Surrogate-model predictions

Task: estimate the ML-HSE06 result for a Liᵢ-As_{Si} pair in low quartz (silicon(IV) oxide) (remark: shallow levels aren't counted).
Answer: (0/2-) thermodynamic transition level above the valence band edge 7.29 eV

Q: What does ML-estimated HSE06 give for an In_{Zr}-F_{O} pair in monoclinic zirconium oxide (remark: shallow levels aren't counted)?
A: The (+/0) thermodynamic transition level above the valence band edge is 0.34 eV.

Q: What does ML-HSE06 give for a Na_{Hf}-N_{O} pair in polar orthorhombic hafnium dioxide in No. 29 (remark: shallow levels aren't counted)?
A: The (0/-) thermodynamic transition level above the valence band edge is 2.48 eV.

Q: What does ML-predicted HSE06 give for a P_{C}-Be_{C} pair in 4H-carborundum (remark: shallow levels aren't counted)?
A: The (+/0) thermodynamic transition level above the valence band edge is 0.66 eV.